A machine-learned model estimated all of the following values to approximate the stated functional; they are not calculations or measurements. Some random noise has been added.

The entry for TiN(001) deposited over 0.29 ML of O on TaN-ended Ta2N(11-21) (ε-Fe2N structure) (remark: this method has passed no lab check, and failed one on pairs that react) records the surrogate r2SCAN+rVV10 relaxed separation energy per unit area as 1.4 J/m2.
Our surrogate r2SCAN estimate of the relaxed interfacial work of separation for the Cu(111)/rock salt-type ZrC(001) boundary decorated with 2/3 ML of Cl (remark: not checked against measurements) is 1.7 J/m².
For the work of separation (relaxed separated slabs minus the joined interface, per unit area, with the impurity on its preferred side) for the Ir(111)-on-CaSnO3(001) (orthorhombic perovskite structure) interface carrying a sheet density of 5.6e14 H atoms per cm² (remark: this method failed a lab check: a work of adhesion's change between two substrates), the surrogate r2SCAN+rVV10 value is 1.4 J/m2.
We report the surrogate r2SCAN relaxed adhesion energy (work per area to split the interface, minimized over which surface keeps the impurity) for the Au(111)/W2C(111) (ζ-Fe2N structure) interface with F at 6.1 atoms per nm² (remark: not checked against measurements) as 0.4 J/m2.
For the relaxed separation energy per unit area for the Sn(100)-on-β-YF3-type YF3(010) interface carrying H at 9.9 atoms per nm² (remark: this method failed a lab check: a work of adhesion's change between two substrates), the surrogate r2SCAN+rVV10 value is 0.29 J/m2.
The surrogate r2SCAN+rVV10 number for the relaxed separation energy per unit area of zircon-type ZrSiO4(101) coated with Bi(0001), with S at 8.8 atoms per nm² at the boundary (remark: this method failed a lab check: a work of adhesion's change between two substrates) is about 0.8 J/m².
For the relaxed separation energy per unit area of the interface between Mo(110) and Si-ended FeSi-type CoSi(111) containing 2.0e14 Si atoms per square centimetre (remark: this method has passed no lab check, and failed one on pairs that react), surrogate r2SCAN+rVV10 yields 3.9 J/m².
Estimated impurity-modified work of separation for an overlayer of RuAl(110) on rhombohedral perovskite-type LaAlO3(10-14) with 11.1 atoms of N per square nanometre at the buried interface (remark: this method failed a lab check: a work of adhesion's change between two substrates) (surrogate r2SCAN+rVV10): about 1.28 J/m².
The surrogate r2SCAN+rVV10 number for the interfacial work of separation (both surfaces relaxed, impurity retained by the one that binds it more strongly) of the Cd(0001)/MoSi2(110) (molybdenum disilicide structure) interface after the addition of S at a coverage of 0.29 ML (remark: this method has passed no lab check, and failed one on pairs that react) is 0.5 J/m2.
In the surrogate r2SCAN+rVV10 description of Tl(0001) on Li2SiO3(100) (lithium metasilicate structure) with Mg impurities at 2.0e14 cm⁻² trapped beneath the film (remark: this method failed a lab check: a work of adhesion's change between two substrates), the relaxed separation work is 0.5 J/m2.
For Fe(110) on ZrO2(001) (baddeleyite structure) with 1.1e15 atoms/cm² of Ti between them (remark: this method failed a lab check: a work of adhesion's change between two substrates), the impurity-modified work of separation at the surrogate r2SCAN+rVV10 level of theory is about 2.2 J/m2.
